Machine-learning estimates, not calculations

{"formula": "m-HfO2", "case": "Re-on-Hf substitution in the first coordination shell of P occupying one Hf site", "xc": "estimated HSE06", "remark": "shallow levels aren't counted", "depth of the -1/-2 level below the CBM [eV]": 0.89}
{"formula": "wurtzite GaN", "case": "Ge on the Ga sublattice directly beside an interstitial Mn atom", "xc": "ML-predicted HSE06", "remark": "shallow levels aren't counted", "+4/+3 transition level relative to the CBM (downward) [eV]": 3.15}
{"formula": "4H-SiC", "case": "Si_C substitutional defect directly beside Co at an interstitial site", "xc": "ML-HSE06", "binding energy with the Fermi level at mid-gap [eV]": 0.5}
{"formula": "diamond cubic Si", "sg": "Fd-3m", "case": "Te on Si's site next to interstitial Li", "xc": "surrogate HSE06", "remark": "shallow levels aren't counted", "transition level above valence band (+2/+1) [eV]": 0.34}
{"formula": "β-Ga2O3", "case": "Br_O substitution next to a Zn_Ga substitution", "xc": "ML-HSE06", "remark": "shallow levels aren't counted", "ε(+1/0) above the valence band maximum [eV]": 0.62}
{"formula": "α-quartz SiO2", "case": "Y occupying one Si site with a vacancy on the Si sublattice as its nearest neighbour", "xc": "ML-HSE06", "remark": "shallow levels aren't counted", "transition level above valence band (+1/0) [eV]": 1.35}
{"formula": "monoclinic ZrO2", "sg": "P21/c", "case": "W substituting for Zr directly beside Ba occupying one Zr site", "xc": "surrogate HSE06", "remark": "shallow levels aren't counted", "transition level for 0/-1 relative to the VBM [eV]": 3.44}
{"formula": "wurtzite AlN", "case": "Nb occupying one Al site and a single Sc atom replacing Al side by side", "xc": "estimated HSE06", "pair binding energy at total charge +2 [eV]": 0.09}